| compound | symmetry | case | functional | remark | result |
|---|---|---|---|---|---|
| (La,Tc)Ox-inserted amorphous SiO₂/HfO₂ (inserted cations: 75% La, 25% Tc) | - | - | ML-r²SCAN | a learned potential made the glass; this method failed a lab check; the HfO2 is largely crystalline | Vt shift -0.533 V |
| CdV2O4 | Fddd | - | ML-r2SCAN+U | - | electron effective mass 3.9 m_e |
| matlockite-type PbBrF (001)/rhombohedral KPrTe₂ (0001) interface | - | - | ML-r2SCAN+rVV10 | this method failed a lab check | work of separation W_sep 0.18 J/m² |
| SrHfₓTi₁₋ₓO₃ (x = 0.75)/LaₓBi₁₋ₓYO₃ (x = 0.5) heterostructure, pseudomorphic on BaHf₀.₂₅Sn₀.₇₅O₃(001) | - | - | an ML model of a dielectric-dependent hybrid + SOC | this method failed a lab check | hole barrier from SrHf₀.₇₅Ti₀.₂₅O₃ into La₀.₅Bi₀.₅YO₃ -1.15 eV |
| KNbO₃/LaGaₓY₁₋ₓO₃ (x = 0.25) heterostructure, pseudomorphic on La₀.₅Y₀.₅ScO₃(001) | - | - | an ML model of a dielectric-dependent hybrid + SOC | this method failed a lab check | electron barrier from KNbO₃ into LaGa₀.₂₅Y₀.₇₅O₃ 3.49 eV |
| Cu₆Zn₅Ge | No. 21 | - | ML-r2SCAN+rVV10 | - | bulk modulus B0 138 GPa |
| Li₈SbAsSe | No. 2 | - | ML-r²SCAN | - | rigidity modulus 27.3 GPa |
| Ta₂Se/1L TiS₃ contact | - | - | ML-r2SCAN+rVV10 with HSE06 band edges | this method failed a lab check | Schottky barrier height for electrons 0.23 eV |
| NaTiSnI₆ | No. 5 | - | ML-r2SCAN+U+rVV10 | - | hole effective mass 1.41 m_e |
| Ga₂Fe₂Co₂BiP₅ | No. 123 | - | ML-r²SCAN | - | plasma frequency ωp 3.79 eV |
| hexagonal ZnO (101̄0) deposited on rhombohedral AgInO₂ (011̄2) | - | - | ML-r2SCAN+rVV10 with HSE06 band edges | - | hole barrier from ZnO into AgInO₂ -0.69 eV |
| 33.3La₂O₃-66.7TeO₂ glass (mol%) | - | - | an ML model of a learned potential | - | mass per unit volume 5.28 g/cm^3 |
| Hf₅CrRh₄ | No. 123 | - | ML-r²SCAN | - | bulk modulus B0 176 GPa |
| CaGd₂O₄ | No. 62 | interstitial Cu atom, optimal growth conditions for forming the defect | ML-r2SCAN with HSE06 band edges | further charges may be stable | formation energy (EF = Eg/2) 2.39 eV |
| ErCu₄Ge₂ | No. 136 | migration of the Cu interstitial, path: the easiest | ML-r2SCAN on a learned potential's paths | - | activation energy for migration 0.20 eV |
| La₂AgInSe₅ | No. 62 | - | ML-r2SCAN+rVV10 | - | heat of formation -1.52 eV per atom |
| 32.5Nb₂O₅-49HfO₂-18.5TiO₂ glass (mol%) | - | - | ML-r2SCAN+rVV10 | a learned potential made the glass | density (d) 5.98 g/cm^3 |
| LaPdAuGe₂ | No. 129 | - | ML-r²SCAN | - | estimated bandgap 0.00 eV |
| Os₃Lu on an amorphous HfO₂ substrate, interfacial oxygen 7 nm⁻² | - | - | ML-r²SCAN | a learned potential made the glass; this method failed a lab check | effective workfunction Φ_eff 4.21 eV |
| C₂₁H₁₅BrO(31̄0) surface | No. 1 | - | ML-r²SCAN | - | VBM depth below vacuum 5.35 eV |
| Hg₀.₆₈₇₅Cd₀.₀₆₂₅Mg₀.₂₅S₀.₆₈₇₅Te₀.₃₁₂₅/HgₓZn₁₋ₓTe (x = 0.0625) heterostructure, pseudomorphic on GaSb(001) | - | - | ML-HSE06 + SOC | this method failed a lab check | hole barrier from Hg₀.₆₈₇₅Cd₀.₀₆₂₅Mg₀.₂₅S₀.₆₈₇₅Te₀.₃₁₂₅ into Hg₀.₀₆₂₅Zn₀.₉₃₇₅Te -0.40 eV |
| LiCdF₃(211) surface | No. 221 | - | ML-r²SCAN | - | adsorption energy of CO calculated with the r²SCAN functional -0.35 eV |
| cubic GaAs (110)/orthorhombic Nb₂B₃ (010) interface | - | - | ML-r2SCAN+rVV10 | this method failed a lab check | work of separation W_sep 2.73 J/m² |
| Mg₂Ge | No. 225 | - | ML-r²SCAN | - | heat of formation -0.36 eV per atom |
| KTaₓSb₁₋ₓO₃ (x = 0.25)/SrZrₓSn₁₋ₓO₃ (x = 0.5) heterostructure, pseudomorphic on LaInO₃(001) | - | - | an ML model of a dielectric-dependent hybrid + SOC | this method failed a lab check | hole barrier from KTa₀.₂₅Sb₀.₇₅O₃ into SrZr₀.₅Sn₀.₅O₃ 0.27 eV |
| hexagonal Mg (0001)/cubic CaSe (100) interface | - | - | ML-r2SCAN+rVV10 | this method failed a lab check | work of separation W_sep 0.46 J/m² |
| MnPtZn₄ | No. 11 | - | ML-r²SCAN | - | estimated bandgap 0.00 eV |
| V₅W₂Mn | No. 139 | - | ML-r²SCAN | - | bulk modulus B0 189 GPa |
| Ba₂NpO₄ | No. 55 | - | ML-r2SCAN+U | - | heat of formation -3.28 eV per atom |
| Si₀.₄₃Y₀.₃₂La₀.₂₅O₁.₀₀₅N₀.₄₇₃ glass | - | - | ML-r2SCAN with HSE06's shift | a learned potential made the glass; this method failed a lab check | estimated Tauc-plot optical bandgap 4.18 eV |
| C₁₄H₁₁ClO₂ | No. 2 | N replacing O | ML-r2SCAN with HSE06 band edges | further charges may be stable | (0/−1) charge transition level above the VBM 2.39 eV |
| Na₃RuH₇ | No. 42 | - | ML-r²SCAN | - | electron effective mass 0.74 m_e |